Surrogate-model predictions

[ML-estimated r2SCAN+rVV10] P63/mcm Zr5Al3C(10-11) on Pnma BaCu2Se2(001) (remark: this method failed a lab check: work of separation): work per unit area to separate the interface into two free surfaces = 3.2 J/m^2
[ML-estimated r2SCAN+rVV10] P213 PdGa(111) on Pm-3m LaPb3(100): work per unit area to separate the interface into two free surfaces = 2.3 J/m^2
[ML-estimated r2SCAN+rVV10] F4̄3m SiGe(110) with a Fd3̄m Ge(100) overlayer: work per unit area to separate the interface into two free surfaces = 2 J/m^2
[ML-estimated r2SCAN+rVV10] CuAu(101)–zircon-type YVO₄(100) interface (remark: this method failed a lab check: a work of adhesion's change between two substrates): reversible work per unit area to separate the interface into two free surfaces = 0.7 J/m^2
[ML-estimated r2SCAN+rVV10] F4̄3m TiCoSb(110) with a P4/nmm NdOCl(001) overlayer: work per unit area to separate the interface into two free surfaces = 0.6 J/m^2
[ML-estimated r2SCAN+rVV10] F4̄3m ZrCoBi(100) with a Pm3̄m ScRh₃(100) overlayer (remark: this method failed a lab check: work of separation): work per unit area to separate the interface into two free surfaces = 3.7 J/m^2
[ML-estimated r2SCAN+rVV10] P3̄m1 MgI₂(0001) with a Pm3̄m Ti₃AlN(110) overlayer (remark: this method failed a lab check: work of separation): work per unit area to separate the interface into two free surfaces = 0.5 J/m^2
[ML-estimated r2SCAN+rVV10] P2₁3 RhSi(110) with a Fm3̄m Cu(111) overlayer: work per unit area to separate the interface into two free surfaces = 3.1 J/m^2
[ML-estimated r2SCAN+rVV10] P2₁/c MoO₂(010) with a P6₃/mmc Tm(0001) overlayer: work per unit area to separate the interface into two free surfaces = 3.9 J/m^2
[ML-estimated r2SCAN+rVV10] Cmce CoGe₂(111) with a Pnma Ni₂Si(001) overlayer: work per unit area to separate the interface into two free surfaces = 2.8 J/m^2
[ML-estimated r2SCAN+rVV10] Fm-3m Ca(111) on Im-3m Nb(100): work per unit area to separate the interface into two free surfaces = 1.9 J/m^2
[ML-estimated r2SCAN+rVV10] Fm-3m BaSe(100) on R-3m MgAl2Se4(0001): work per unit area to separate the interface into two free surfaces = 0.3 J/m^2
[ML-estimated r2SCAN+rVV10] P6222 NbGe2(10-10) on Immm Nb3B4(101): work per unit area to separate the interface into two free surfaces = 3.9 J/m^2
[ML-estimated r2SCAN+rVV10] F4̄3m ZnTe(100) with an I4/mmm BaO₂(001) overlayer: work per unit area to separate the interface into two free surfaces = 0.4 J/m^2
[ML-estimated r2SCAN+rVV10] R3̄c NaNO₃(101̄4) with a R3̄c InF₃(101̄4) overlayer: work per unit area to separate the interface into two free surfaces = 1 J/m^2
[ML-estimated r2SCAN+rVV10] Fm-3m HfC(100) on Fm-3m BaS(100) (remark: this method failed a lab check: work of separation): work per unit area to separate the interface into two free surfaces = 0.8 J/m^2
[ML-estimated r2SCAN+rVV10] Tl(0001)–Ta-terminated TaN(0001) (tungsten carbide type) interface (remark: this method has passed no lab check, and failed one on pairs that react): reversible work per unit area to separate the interface into two free surfaces = 2.5 J/m^2
[ML-estimated r2SCAN+rVV10] P6₃/mmc WS₂(0001) with a Fm3̄m Co(110) overlayer (remark: this method failed a lab check: work of separation): work per unit area to separate the interface into two free surfaces = 1.1 J/m^2
[ML-estimated r2SCAN+rVV10] P6₃/mmc La(0001) with a P6₃/mcm Zr₅Ge₃(101̄0) overlayer: work per unit area to separate the interface into two free surfaces = 2.5 J/m^2
[ML-estimated r2SCAN+rVV10] Pm3̄m TmIn₃(111) with a P2₁/c Co₂Al₉(101) overlayer: work per unit area to separate the interface into two free surfaces = 2.3 J/m^2
[ML-estimated r2SCAN+rVV10] Fm3̄m Yb(111) with an I4/mmm WSi₂(101) overlayer: work per unit area to separate the interface into two free surfaces = 2.7 J/m^2
[ML-estimated r2SCAN+rVV10] P3₁21 AlPO₄(101̄0) with a Pbca HfO₂(011) overlayer: work per unit area to separate the interface into two free surfaces = 1.6 J/m^2
[ML-estimated r2SCAN+rVV10] Re(0001)–wurtzite-type BeO(101̄0) interface (remark: this method failed a lab check: a work of adhesion's change between two substrates): reversible work per unit area to separate the interface into two free surfaces = 0.9 J/m^2
[ML-estimated r2SCAN+rVV10] Pm3̄m ThRh₃(111) with a Fm3̄m YH₂(111) overlayer: work per unit area to separate the interface into two free surfaces = 2.5 J/m^2
[ML-estimated r2SCAN+rVV10] P6̄2m CaAgAs(101̄0) with a C2/m AlNbO₄(001) overlayer: work per unit area to separate the interface into two free surfaces = 1 J/m^2
[ML-estimated r2SCAN+rVV10] Pnnm FeP₂(101) with a P6̄m2 TaN(101̄0) overlayer (remark: this method failed a lab check: work of separation): work per unit area to separate the interface into two free surfaces = 1.9 J/m^2
[ML-estimated r2SCAN+rVV10] P6₃/mmc Re(101̄0) with a Cmcm Pd₃Te₂(110) overlayer: work per unit area to separate the interface into two free surfaces = 3.3 J/m^2
[ML-estimated r2SCAN+rVV10] P4/mmm FeNi(101) with a Pm3̄m HfRu(110) overlayer: work per unit area to separate the interface into two free surfaces = 4.2 J/m^2
[ML-estimated r2SCAN+rVV10] Fm3̄m PbF₂(110) with a Pnma Sb₂Se₃(100) overlayer: work per unit area to separate the interface into two free surfaces = 0.3 J/m^2
[ML-estimated r2SCAN+rVV10] P6₃/mmc ScTe(101̄0) with an Im3̄m Fe(110) overlayer: work per unit area to separate the interface into two free surfaces = 1.5 J/m^2
[ML-estimated r2SCAN+rVV10] Pnma TiB(001) on Fm-3m BaO(100) (remark: this method failed a lab check: work of separation): work per unit area to separate the interface into two free surfaces = 1.5 J/m^2
[ML-estimated r2SCAN+rVV10] P6₃mc CdS(112̄0) with a Fm3̄m K₂SnCl₆(100) overlayer: work per unit area to separate the interface into two free surfaces = 0.3 J/m^2